Estimates for ideal, clean interfaces

{"formula": "Pm-3m YPd3(111) on Cmcm Zr3AlN(001)", "xc": "surrogate r²SCAN+rVV10", "work of separation per unit area [J/m2]": 3.15}
{"formula": "Fm-3m ScB12 (100)/R-3m Ti5Al2C3 (0001)", "xc": "surrogate r²SCAN+rVV10", "work of separation per unit area [J/m2]": 5.05}